Crystal & Symmetry & Method & Result \\
\hline
Ag3Mn(IO3)6 & P-1 & ML-r²SCAN & hole mass 12.1 m_e \\
NaLi₂MnH₃S₄ & P3m1, #156 & ML-r2SCAN+rVV10 & hole mass 2.48 m_e \\
Cs2RbAcBr6 & P1 & ML-r2SCAN, averaged at 300 K, over all directions & mean hole mass 7.6 mₑ \\
C₁₂H₁₂BF₂N₃O & P1̄, #2 & ML-r2SCAN+rVV10 & hole mass 6.3 m_e \\
C18H14N2O5 & P3 & ML-r2SCAN+rVV10 & hole mass 10.7 m_e \\
PO₂F & C2/c, #15 & ML-r²SCAN & hole mass 6.9 m_e \\
Na₃Y₃UBS₉ & P1̄, #2 & ML-r²SCAN & hole mass 19.0 m_e \\
GdZnIO₆ & P312, #149 & ML-r²SCAN & hole mass 5.1 m_e \\
TeCl₆ & Pnma, #62 & ML-r2SCAN+rVV10 & hole mass 4.4 m_e \\
TlAlGeSe3 & P21/m & ML-r²SCAN & hole mass 0.40 m_e \\
SrMg₂F₆ & P3̄1m, #162 & ML-r²SCAN & hole mass 12.2 m_e \\
MgCdS₂ & P4̄m2, #115 & ML-r2SCAN+rVV10 & hole mass 1.15 m_e \\
RbCa2TlI3Cl3 & P3 & ML-r2SCAN+rVV10 & hole mass 3.12 m_e \\
K₂Ga₂O₃F₂ & C2/m, #12 & ML-r²SCAN & hole mass 3.3 m_e \\
ZnNiP₂O₇ & P1̄, #2 & ML-r2SCAN+U & hole mass 9.0 m_e \\
PrFe(CP)6·4H2O & Cmcm & ML-r2SCAN+rVV10 & hole mass 3.4 m_e \\